Estimates for ideal, clean interfaces

ML-estimated r2SCAN+rVV10 run on AgMg(110) in contact with rock salt-type sodium fluoride (001) (remark: this method failed a lab check: a work of adhesion's change between two substrates) finished: separation work = 0.42 J m⁻²
ML-estimated r2SCAN+rVV10 run on I-4 Cu2ZnSnS4(100) on I41/a CaWO4(001) finished: ideal work of separation (W_sep) = 0.44 J m⁻²
ML-estimated r2SCAN+rVV10 run on P-3m1 SrMg2Sb2(0001) covered by F-43m zinc selenide (111)B finished: ideal work of separation (W_sep) = 1.06 J m⁻²
ML-estimated r2SCAN+rVV10 run on palladium(001) in contact with molybdenum disilicide-type tungsten disilicide (101) (remark: this method has passed no lab check, and failed one on pairs that react) finished: separation work = 4.3 J m⁻²
ML-estimated r2SCAN+rVV10 run on Pm-3n tungsten(100) covered by I4/mcm diiron boride (101) finished: ideal work of separation (W_sep) = 5.2 J m⁻²
ML-estimated r2SCAN+rVV10 run on F-43m copper(I) iodide (110) covered by Pnnm nickel diantimonide (101) (remark: this method failed a lab check: work of separation) finished: ideal work of separation (W_sep) = 0.6 J m⁻²
ML-estimated r2SCAN+rVV10 run on F-43m gallium antimonide (100) covered by Pm-3m LaPd3(100) (remark: this method failed a lab check: work of separation) finished: ideal work of separation (W_sep) = 2.88 J m⁻²
ML-estimated r2SCAN+rVV10 run on I4/mmm ZrH2(101) on Fm-3m LaS(100) finished: ideal work of separation (W_sep) = 1.2 J m⁻²
ML-estimated r2SCAN+rVV10 run on Pnma sodium pentasulfide (011) covered by Pm-3n Nb3Pt(110) (remark: this method failed a lab check: work of separation) finished: ideal work of separation (W_sep) = 4.17 J m⁻²
ML-estimated r2SCAN+rVV10 run on Im-3m sodium(100) covered by P63/mmc vanadium aluminum carbide (10-10) finished: ideal work of separation (W_sep) = 0.85 J m⁻²
ML-estimated r2SCAN+rVV10 run on I4/mcm Nb5Ge3(110) covered by Pm-3m trinickel silicide (111) finished: ideal work of separation (W_sep) = 4.14 J m⁻²
ML-estimated r2SCAN+rVV10 run on Pt3Sn(111) in contact with Y-ended aluminium diboride-type yttrium diboride (11−21) (remark: this method has passed no lab check, and failed one on pairs that react) finished: separation work = 3.13 J m⁻²